compound  symmetry  system  functional  remark  result
SbS2  C2/m, #12  -  ML-r²SCAN  -  mean electron mass 0.39 electron masses
1L-BiOCl/Sn(101) interface  -  -  ML-r2SCAN+rVV10 with HSE06 band edges  this method failed a lab check  electron barrier -0.25 eV
monolayer SnS2 on Pt(110)  -  -  ML-r2SCAN+rVV10  -  unrelaxed work of separation 2.15 J/m²
lithium telluride  Pbcm, #57  -  ML-r2SCAN+D4  -  bulk modulus 25.9 GPa
La14H11NO2  P3m1, #156  -  ML-HSE  -  estimated band gap 0.00 eV
NbSr on amorphous HfO2  -  -  ML-r²SCAN  a learned potential made the glass; this method failed a lab check  effective work function 3.23 eV
BaNiAlSi2  P-3m1  -  ML-r²SCAN  -  plasma frequency 3.85 eV
Fm-3m ZrB12(110) on Pnma Ca2Ge(011)  -  -  ML-r2SCAN+rVV10  this method failed a lab check  work of separation 2.35 J/m²
Al6ZnOs4Si  Pm, #6  -  ML-r²SCAN  -  hole mass 0.44 m_e
Zn3MnTe4  Pm, #6  -  ML-HSE  -  estimated band gap 2.39 eV
Sr2FeBaAsO3  P4/nmm  at 300 K  ML-r²SCAN  -  isotopically pure lattice thermal conductivity 3.5 W/(m K)
Na3NbPo2S2  Fmm2  -  ML-r2SCAN+rVV10  -  hole mass 0.54 m_e